Estimated by a model fitted to DFT

## alpha-SnO (space group P4/nmm), indium-yttrium pair (In_Sn–Y_Sn)
estimated HSE06 results
pairing energy for In_Sn[1-] + Y_Sn[1+] → (In_Sn–Y_Sn)[0] (energy released on pairing): 0.24 eV

## 3C-SiC, aluminum-beryllium pair (Al_Si–Be_Si)
surrogate HSE06 results
pairing energy for Al_Si[1-] + Be_Si[0] → (Al_Si–Be_Si)[1-] (energy released on pairing): 0.09 eV

## GaN, nickel-vacancy pair (Ni_Ga–V_N)
ML-predicted HSE06 results
pairing energy for Ni_Ga[1-] + V_N[1+] → (Ni_Ga–V_N)[0] (energy released on pairing): 1.23 eV

## 2H-MoS2 (space group P63/mmc), silicon-chlorine pair (Si_Mo–Cl_i)
estimated HSE06 results
pairing energy for neutral pair from neutral constituents (energy released on pairing): 1.8 eV

## ZnO, silver-carbon pair (Ag_Zn–C_i)
ML-HSE06 results
pairing energy for EF = Ev + Eg/2 (energy released on pairing): 1.57 eV

## bixbyite In2O3 (space group Ia-3), boron-titanium pair (B_In–Ti_In)
surrogate HSE06 results
pairing energy for B_In[0] + Ti_In[1+] → (B_In–Ti_In)[1+] (energy released on pairing): 0.15 eV

## rhombohedral LaAlO3, beryllium-tin pair (Be_La–Sn_Al)
estimated HSE06 results
pairing energy for p-type limit, EF = Ev (energy released on pairing): 0.17 eV

## cubic Sc2O3, cobalt-lithium pair (Co_i–Li_i)
ML-predicted HSE06 results
pairing energy for neutral pair from neutral constituents (energy released on pairing): 0.81 eV

## CuAu-I ordered InGaAs2 (space group P-4m2), vacancy-nitrogen pair (V_In–N_i), atomically ordered alloy
ML-estimated HSE06 results
pairing energy for EF = Ev + Eg/2 (energy released on pairing): 1.72 eV

## HfSiO4 (space group I41/amd), magnesium-vacancy pair (Mg_Si–V_O)
surrogate HSE06 results
pairing energy for EF = Ev + Eg/2 (energy released on pairing): 2.45 eV

## HfZrO4 (space group Pc), Br on O's site next to La on Zr's site, an ordered alloy
estimated HSE06 results
pairing energy for Br_O[1+] + La_Zr[1-] → (Br_O–La_Zr)[0] (energy released on pairing): 0.46 eV

## tetragonal SrTiO3, silicon-vacancy pair (Si_Ti–V_O)
surrogate HSE06 results
pairing energy for Si_Ti[0] + V_O[2+] → (Si_Ti–V_O)[2+] (energy released on pairing): 0.08 eV

## monoclinic Ga2O3, scandium-vacancy pair (Sc_Ga–V_O)
ML-predicted HSE06 results
pairing energy for n-type limit, EF = Ec (energy released on pairing): -0.17 eV

## AlAs, titanium-chromium pair (Ti_Al–Cr_i)
ML-estimated HSE06 results
pairing energy for Ti_Al[0] + Cr_i[1+] → (Ti_Al–Cr_i)[1+] (energy released on pairing): 0.54 eV

## ceria (CeO2), Mn on Ce's site next to a vacancy of O
ML-estimated HSE06 results
pairing energy for Mn_Ce[1-] + V_O[2+] → (Mn_Ce–V_O)[1+] (energy released on pairing): 0.9 eV

## ZB GaAs, complex of oxygen replacing arsenic and bromine replacing arsenic
ML-HSE06 results
pairing energy for neutral pair from neutral constituents (energy released on pairing): 1.07 eV

## m-HfO2, zirconium-sodium pair (Zr_Hf–Na_i)
ML-predicted HSE06 results
pairing energy for neutral pair from neutral constituents (energy released on pairing): 0.33 eV

## wurtzite AlN (space group P63mc), Fe on Al's site next to Si on Al's site
ML-predicted HSE06 results
pairing energy for Fe_Al[1-] + Si_Al[1+] → (Fe_Al–Si_Al)[0] (energy released on pairing): 0.7 eV

## h-BN, complex formed by substitutional carbon on the boron site and vanadium at an interstitial site
surrogate HSE06 results
pairing energy for C_B[0] + vanadium_i[1+] → (C_B–vanadium_i)[1+] (energy released on pairing): 1.56 eV

## α-quartz SiO2, tin-potassium pair (Sn_Si–K_i)
estimated HSE06 results
pairing energy for neutral pair from neutral constituents (energy released on pairing): 2.67 eV

## sapphire (Al2O3), cadmium-lanthanum pair (Cd_Al–La_Al)
surrogate HSE06 results
pairing energy for neutral pair from neutral constituents (energy released on pairing): 0.62 eV

## monoclinic ZrO2 (space group P21/c), barium-iron pair (Ba_Zr–Fe_i)
ML-predicted HSE06 results
pairing energy for Ba_Zr[2-] + Fe_i[0] → (Ba_Zr–Fe_i)[2-] (energy released on pairing): 0.36 eV

## MgO, scandium-lithium pair (Sc_Mg–Li_i)
surrogate HSE06 results
pairing energy for n-type limit, EF = Ec (energy released on pairing): 0.55 eV

## Si, complex formed by sodium at an interstitial site and vanadium at an interstitial site
estimated HSE06 results
pairing energy for Na_i[1+] + vanadium_i[1+] → (Na_i–vanadium_i)[2+] (energy released on pairing): -0.06 eV

## α-quartz GeO2, beryllium-vacancy pair (Be_Ge–V_Ge)
estimated HSE06 results
pairing energy for Be_Ge[1-] + V_Ge[0] → (Be_Ge–V_Ge)[1-] (energy released on pairing): 1.7 eV

## cuprite Cu2O, carbon-nickel pair (C_i–Ni_i)
surrogate HSE06 results
pairing energy for C_i[2-] + Ni_i[0] → (C_i–Ni_i)[2-] (energy released on pairing): 1.04 eV

## wurtzite BeO (space group P63mc), sodium-zinc pair (Na_Be–Zn_Be)
ML-HSE06 results
pairing energy for neutral pair from neutral constituents (energy released on pairing): 1.07 eV

## β-Si3N4 (space group P63/m), barium-hydrogen pair (Ba_Si–H_i)
estimated HSE06 results
pairing energy for neutral pair from neutral constituents (energy released on pairing): 4.23 eV

## Si2N2O (space group Cmc21), sulfur-tellurium pair (S_N–Te_O)
surrogate HSE06 results
pairing energy for S_N[1+] + Te_O[0] → (S_N–Te_O)[1+] (energy released on pairing): 0.26 eV

## 2H-WSe2, magnesium-hydrogen pair (Mg_W–H_i)
ML-predicted HSE06 results
pairing energy for Mg_W[2-] + H_i[1+] → (Mg_W–H_i)[1-] (energy released on pairing): 1.25 eV

## C (space group Fd-3m), interstitial C next to interstitial K
estimated HSE06 results
pairing energy for C_i[0] + K_i[1+] → (C_i–K_i)[1+] (energy released on pairing): 1.39 eV

## GaSb, scandium-vacancy pair (Sc_Ga–V_Sb)
ML-HSE06 results
pairing energy for Sc_Ga[0] + V_Sb[1-] → (Sc_Ga–V_Sb)[1-] (energy released on pairing): 0.66 eV